ML estimates for materials that may not exist.

ML-r2SCAN+rVV10 run on HfInCuS3 (Cmcm), (010) surface, from the bulk band edges finished: E_vac − E_VBM = 4.53 eV
ML-HSE06 run on MnBe3O4 (R-3), (21-31) surface, from the bulk band edges finished: E_vac − E_VBM = 5.54 eV
ML-HSE06 with spin–orbit coupling run on InxGa1−xAs (x = 0.25)/InAs interface on Ge(110) (remark: this method failed a lab check) finished: valence band discontinuity ΔEv (positive if higher in In0.25Ga0.75As) = -0.29 eV
ML-HSE06 run on Pd3TiPr12O23 (P4_2/mmc), Pr(i) (remark: further charges may be stable; 4f levels left out) finished: (+1/0) thermodynamic transition level above the valence band edge = 2.24 eV
ML-r2SCAN+rVV10 with HSE06 band edges run on orthorhombic PtF4(100)/orthorhombic SrCO3(001) interface finished: valence band discontinuity ΔEv (positive if higher in PtF4) = -1.28 eV
ML-r2SCAN+rVV10 run on ZnCuBS3 (Cc), (010) surface finished: E_vac − E_VBM = 5.49 eV
ML-r2SCAN+rVV10 run on MgNaB13C (Ima2) finished: electron band mass = 0.51 m0
an ML model of a dielectric-dependent hybrid with spin–orbit coupling run on SrxPb1−xSnO3 (x = 0.5)/Ba0.5Pb0.5Hf0.75Ti0.25O3 interface on KTaO3(001) (remark: this method failed a lab check) finished: valence band discontinuity ΔEv (positive if higher in Sr0.5Pb0.5SnO3) = -0.14 eV